Machine-learning estimates, not calculations

A single K interstitial in the first coordination shell of one N atom in an interstitial position in germanium was studied in surrogate HSE06, where its fixed-charge binding energy for K_i(+1) + N_i(+1) → K_i–N_i(+2) equals 0.31 eV.

Ti in place of one Ge atom next to Y replacing a Ge atom in quartz-type GeO2 was studied in surrogate HSE06, where its Fermi-level-dependent binding energy at the host's own trapped hole's level equals 0.32 eV.

A Cl_Si substitution next to a Ga atom occupying a Si site in 4H-SiC (P63mc) was studied in ML-predicted HSE06 (remark: shallow levels aren't counted), where its CBM-referenced depth of ε(+1/0) equals 1.45 eV.

S atom at an interstitial site in charge state -2 in ZrO2 (tetragonal) was studied in ML-r2SCAN, where its migration energy equals 1.31 eV.

Within estimated HSE06, substitutional arsenic on the nitrogen sublattice beside arsenic on the nitrogen site in 2H-AlN (remark: shallow levels aren't counted) is found to have a transition level above valence band (+2/+1) of 1.8 eV.

Interstitial Na next to a single Si atom replacing Al in cubic AlAs was studied in ML-estimated HSE06, where its binding energy in the neutral charge state equals 0.12 eV.

A beryllium interstitial beside nitrogen in place of one oxygen atom in MgO (Fm-3m) was studied in estimated HSE06, where its binding energy when E_F lies at the conduction band's bottom equals 0.48 eV.

Within ML-HSE06, Mg at a site normally held by Zr adjacent to interstitial H in Hf0.5Zr0.5O2 in hafnia's polar orthorhombic form, with Hf and Zr in alternate (001) planes (remark: shallow levels aren't counted) is found to have a location of ε(+1/-1) above the valence band edge of 0.97 eV.

Ge on Ga's site next to interstitial Li in alpha-GaN was studied in ML-estimated HSE06, where its binding energy in the neutral charge state equals -0.47 eV.

La on In's site next to a vacancy of O in crystalline InGaZnO4, with Ga and Zn ordered in rows was studied in ML-HSE06, where its charge-neutral pair binding energy equals -0.08 eV.

One Co atom in an interstitial position adjacent to interstitial Ni in zinc-blende ZnSe was studied in ML-predicted HSE06 (remark: shallow levels aren't counted), where its +1/0 charge-state transition energy above the VBM equals 2.33 eV.

Within ML-predicted HSE06, the nearest-neighbour pair of a single Y atom replacing Si and the Y-on-Si substitution in low quartz (SiO2) is found to have a binding energy for E_F pinned at mid-gap of -0.83 eV.